ML-DFT-r2SCAN gives Ir₄NaSi₄Sr₆Zn₁₆(123̄0) surface (No. 174) an E_vac − E_F of 3.33 eV.
ML-DFT-PBEsol gives the (001) surface of BaCu6Bi2 (P4/mmm) an E_vac − E_F of 1.62 eV.
ML-DFT-r2SCAN predicts that As₄MnZr₂(112̄) surface (No. 12) has an E_vac − E_F of 4.54 eV.
ML-DFT-r2SCAN gives As₁₈InSi₅₄(0001) surface (No. 164) an E_vac − E_F of 4.77 eV.
ML-DFT-r2SCAN predicts that Fe₃Ga₂Ge(100) surface (No. 65) has an E_vac − E_F of 4.57 eV.
ML-DFT-r2SCAN gives AgAuLa₂Sn₂(112̄0) surface (No. 156) an E_vac − E_F of 3.66 eV.
ML-DFT-PBEsol gives BHf₉MnOs₃(202̄3) surface (No. 194) an E_vac − E_F of 3.73 eV.
ML-r2SCAN+rVV10 predicts that Cu₂SrY₂(310) surface (No. 12) has an E_vac − E_F of 3.05 eV.
ML-DFT-r2SCAN predicts that CoTi₆WZr₂(001) surface (No. 123) has an E_vac − E_F of 3.38 eV.
ML-DFT-r2SCAN predicts that Ag₄NiPa(111̄) surface (No. 5) has an E_vac − E_F of 4.05 eV.
ML-r2SCAN+D4 gives Lu₅SbTe₅(112̄) surface (No. 12) an E_vac − E_F of 3.41 eV.
ML-DFT-r2SCAN gives Fe₃Ni₄Te₃Y₁₄Zn₁₈(010) surface (No. 70) an E_vac − E_F of 3.53 eV.